Nb(110) on a La₂SiO₅(1̄01) (X1 oxyorthosilicate type) substrate was studied in ML-r2SCAN+rVV10 with HSE06 band edges, where its n-type Schottky barrier equals 1.94 eV. Within ML-r2SCAN+rVV10 with HSE06 band edges, CuZn(110) on a Sc₂O₃(110) (bixbyite type) substrate is found to have an n-type Schottky barrier of 2.29 eV. Na(110) on a MgWO₄(010) (wolframite type) substrate was studied in ML-r2SCAN+rVV10 with HSE06 band edges, where its n-type Schottky barrier equals 0.29 eV. RuAl(110) on YF3(001) (β-YF3 structure) was studied in ML-r2SCAN+rVV10 with HSE06 band edges, where its n-type Schottky barrier equals 4.10 eV.